According to ML-r²SCAN with HSE06 band edges, the Clᵢ defect in Hf2 N2 O1 (space group I4/mmm) (in the growth that favours it most) (remark: further charges may be stable) has a defect formation energy at mid-gap of 3.2 eV.
According to ML-r²SCAN with HSE06 band edges, the Co_Al defect in alumotantite (AlTaO₄) (in the growth that favours it most) (remark: further charges may be stable) has a defect formation energy at mid-gap of 0.5 eV.
According to ML-r²SCAN with HSE06 band edges, the Co_Mg defect in Be1 Mg1 S2 (space group I4̄2d) (in the growth that favours it most) (remark: further charges may be stable) has a defect formation energy at mid-gap of 0.2 eV.
At the ML model of the study of a defect (r²SCAN, against HSE06's band edges) level, the Naᵢ defect in Ge1 O6 Sr2 Zr1 (space group I4/m) (remark: further charges may be stable) shows a defect formation energy E_f (E_F at midgap, most favorable chemical potentials) of 3.4 eV.
At the ML-r²SCAN+rVV10 with HSE06 band edges level, the C_Ge defect in Ge1 Se3 Th1 (space group P2₁/m) (in the growth that favours it most) (remark: further charges may be stable) shows a defect formation energy at mid-gap of 2.6 eV.
At the ML-r²SCAN with HSE06 band edges level, the Si_C defect in C1 Mg2 (space group Fm3̄m) (in the growth that favours it most) (remark: further charges may be stable) shows a defect formation energy at mid-gap of 1.7 eV.
At the ML-r²SCAN+rVV10 with HSE06 band edges level, the Sb_Te defect in Sn1 Te2 (space group P3̄m1) (in the growth that favours it most) (remark: further charges may be stable) shows a defect formation energy at mid-gap of 0.8 eV.
According to ML-r²SCAN+rVV10 with HSE06 band edges, interstitial Cd in CdMnCr4S8 (space group F-43m) (in the growth that favours it most) (remark: further charges may be stable) has a defect formation energy at mid-gap of 2.5 eV.
According to ML-r²SCAN with HSE06 band edges, the Al_Lu defect in Al1 Lu5 Se9 (space group P1̄) (in the growth that favours it most) (remark: further charges may be stable) has a defect formation energy at mid-gap of 0.5 eV.
At the ML model of the study of a defect (r²SCAN, against HSE06's band edges) level, the Hᵢ defect in O7 Sc2 Si2 (space group Fd3̄m) (remark: further charges may be stable) shows a defect formation energy E_f (E_F at midgap, most favorable chemical potentials) of 1.8 eV.
According to ML-r²SCAN with HSE06 band edges, the Scᵢ defect in Bi25 Fe1 O39 (space group P1) (in the growth that favours it most) (remark: further charges may be stable) has a defect formation energy at mid-gap of 2.0 eV.
According to ML-r²SCAN+rVV10 with HSE06 band edges, the V_As defect in Al2 As2 Sr1 (space group P2₁/c) (in the growth that favours it most) (remark: further charges may be stable) has a defect formation energy at mid-gap of 1.9 eV.
At the ML-r²SCAN with HSE06 band edges level, Pr on Tb's site in Tb2Ti2O5S2 (space group I4/mmm) (in the growth that favours it most) (remark: further charges may be stable) shows a defect formation energy at mid-gap of 0.0 eV.
According to ML-r²SCAN with HSE06 band edges, Cl on O's site in CaO (space group Fm-3m) (in the growth that favours it most) (remark: further charges may be stable) has a defect formation energy at mid-gap of 0.2 eV.
According to ML-r²SCAN+rVV10 with HSE06 band edges, the Laᵢ defect in La4 N2 Te3 (space group C2/c) (in the growth that favours it most) (remark: further charges may be stable) has a defect formation energy at mid-gap of 1.7 eV.
At the ML model of the study of a defect (r²SCAN, against HSE06's band edges) level, As on P's site in NaP2 (space group P21/m) (remark: further charges may be stable) shows a defect formation energy E_f (E_F at midgap, most favorable chemical potentials) of 0.0 eV.
At the ML-r²SCAN with HSE06 band edges level, the Hᵢ defect in Ag1 In1 S5 Zn3 (space group P1) (in the growth that favours it most) (remark: further charges may be stable) shows a defect formation energy at mid-gap of 1.4 eV.
At the ML model of the study of a defect (r²SCAN+rVV10, against HSE06's band edges) level, P on Se's site in SiSe2 (space group Ibam) (remark: further charges may be stable) shows a defect formation energy E_f (E_F at midgap, most favorable chemical potentials) of 1.1 eV.
At the ML model of the study of a defect (r²SCAN+rVV10, against HSE06's band edges) level, the P_Se defect in ordered CdTe₀.₅Se₀.₅ (space group P4̄m2) (remark: further charges may be stable) shows a defect formation energy E_f (E_F at midgap, most favorable chemical potentials) of 0.7 eV.
At the ML-r²SCAN with HSE06 band edges level, Al on Si's site in Ag2BeSiSe4 (space group I-4) (in the growth that favours it most) (remark: further charges may be stable) shows a defect formation energy at mid-gap of -0.1 eV.
At the ML-r²SCAN with HSE06 band edges level, the Ba_K defect in K16 Mg3 O17 Sn2 Ti1 (space group P6₃/mmc) (in the growth that favours it most) (remark: further charges may be stable) shows a defect formation energy at mid-gap of -0.2 eV.
According to ML-r²SCAN with HSE06 band edges, the Oᵢ defect in benitoite-type KMgP₃O₉ (in the growth that favours it most) (remark: further charges may be stable) has a defect formation energy at mid-gap of 2.1 eV.
According to ML-r²SCAN with HSE06 band edges, the N_C defect in LiCa₂C₃H (space group P4/mbm) (in the growth that favours it most) (remark: further charges may be stable) has a defect formation energy at mid-gap of 0.5 eV.
At the ML-r²SCAN+rVV10 with HSE06 band edges level, the N_Te defect in Ga1 Te1 (space group C2/m) (in the growth that favours it most) (remark: further charges may be stable) shows a defect formation energy at mid-gap of 1.7 eV.